# Properties predicted by machine learning for known or invented materials

Within ML-r2SCAN+rVV10, without spin-orbit coupling, over all directions, SiTeO (space group P21/c) is found to have a me* of 0.6 m_e.
Na2ScRbCl6 (space group R-3) was studied in ML-r2SCAN+rVV10, where its me* equals 15 m_e.
K2Li4UO6 (space group P-3m1) was studied in ML-r2SCAN, where its me* equals 27 m_e.
HgBe2Te3 (space group Cc) was studied in ML-r2SCAN+rVV10, where its me* equals 0.4 m_e.
Within ML-HSE06 with spin-orbit coupling where it matters, over all directions, Sn2MgO5 (space group Cmcm) is found to have a me* of 0.3 m_e.
Al2RuVO6 (space group R3) was studied in ML-r2SCAN, where its me* equals 7 m_e.
Within ML-r2SCAN+rVV10, KRb7Ba4Ce4S16 (space group P1) is found to have a me* of 46 m_e.
C10H13Cl3MgN4 (space group P-3m1) was studied in ML-r2SCAN+rVV10, where its me* equals 5 m_e.